Within ML-r²SCAN+rVV10 with HSE06 band edges, rutile-structured TiO₂(101) with a Cu(111) overlayer is found to have a ΦBn of 0.42 eV. Within ML-r²SCAN+rVV10 with HSE06 band edges, the β-BeO₂H₂(001)/orthorhombic PtF₄(100) heterojunction, fit 3 is found to have a ΔEv (film relative to the substrate) of -0.64 eV. The (102) surface of Mn6CoRh (P4/mmm) was studied in ML-DFT (r2SCAN), where its r²SCAN adsorption energy of O equals -1.58 eV. Within ML-r²SCAN+rVV10, monoclinic In₃SbSe₆ (P2₁/m, #11) is found to have a bulk modulus B0 of 31.9 GPa. Ta2C on Cd2SeTe(001) was studied in ML-r²SCAN with HSE06 band edges (remark: this method failed a lab check), where its ΦBn equals -0.08 eV. MnVS4 (P2/m) was studied in ML-hybrid DFT (HSE06), where its predicted bandgap equals 0.00 eV. orthorhombic Mo₂Zn₃O₇ (Fmmm, #69) was studied in ML-PBEsol+U (remark: without LO-TO splitting), where its highest Γ-point phonon frequency equals 741 cm⁻¹. monoclinic C₃H₅ClN₂O (P2₁/c, #14) was studied in an ML model of an optimally tuned hybrid with spin-orbit coupling, where its predicted bandgap equals 6.53 eV. orthorhombic Cd₃ZnMg₄Ge₈As₁₆ (Pmma, #51) was studied in ML-HSE06 with spin-orbit coupling where it matters, over all directions, where its average electron effective mass equals 0.095 m_0. The (01-14) surface of CsLaBa2Te2S2 (P-3m1) was studied in ML-r²SCAN+rVV10, where its E_surf equals 0.42 J/m^2. Within ML-r²SCAN+rVV10, a-Si-H-N (29 at.% H and 5 at.% N, balance Si, ρ = 2.336 g/cm³) (remark: a learned potential made the glass) is found to have a formation energy relative to the pure elements of 0.15 eV atom⁻¹. Within ML-DFT (r2SCAN), a dilute Si solute in Cr (Im-3m) is found to have an impurity solution energy relative to its pure element of -0.51 eV. triclinic BiGd₃O₇ (P1̄, #2) was studied in ML-hybrid DFT (HSE06), where its ε_inf equals 4.30. Within ML-r²SCAN+U, V3Bi7O12NPu (I-4c2) is found to have a predicted bandgap of 0.00 eV. Within ML-HSE06 + spin-orbit coupling, an In₀.₉₃₇₅Al₀.₀₆₂₅As₀.₁₈₇₅P₀.₈₁₂₅/AlₓGa₁₋ₓSb (x = 0.1875) heterostructure grown on InP(110) (remark: this method failed a lab check) is found to have a ΔEv (first layer relative to the second layer) of -1.16 eV. Within ML-r²SCAN+D3, a-As₀.₅₁S₀.₄₉ (remark: a learned potential made the glass) is found to have an energy of formation (E_form) of -0.03 eV atom⁻¹. Within ML-HSE06 + spin-orbit coupling, an InAs/Cd₀.₁₂₅Mg₀.₈₇₅S₀.₆₂₅Se₀.₃₇₅ heterostructure grown on InAs(001) (remark: this method failed a lab check) is found to have a ΔEc (second layer relative to the first layer) of 1.23 eV. TbZr3Rh2 (P4mm) was studied in ML-DFT (r2SCAN), where its room-temperature resistivity equals 32.5 μΩ cm. Within ML-hybrid DFT (HSE06), monoclinic Mo₂Hg₃O₉ (P2₁/m, #11) is found to have an ε_inf of 3.69. The (112) face of tetragonal Al₂Ag₂Ca (P4/nmm, #129) was studied in ML-DFT (r2SCAN), where its E_surf equals 0.92 J/m^2. Within ML-r²SCAN+U, rhombohedral MnZnLi₂Cl₆ (R3, #146) is found to have a ΔHf of -1.69 eV atom⁻¹. Within ML-DFT (r2SCAN), a-Nb₀.₄₇Hf₀.₄₂W₀.₁₁O₂.₃₄₅ (remark: a learned potential made the glass) is found to have a zero-frequency dielectric constant of 17.8. a tetragonal MoSi₂(110) contact on sulvanite-type Cu₃TaTe₄(100), fit 2 was studied in ML-r²SCAN+rVV10 with HSE06 band edges (remark: this method failed a lab check), where its ΦBn equals 0.71 eV. Within ML-hybrid DFT (HSE06), RaCu3Fe2Sb2O12 (Pn-3) is found to have an ε_inf of 4.95.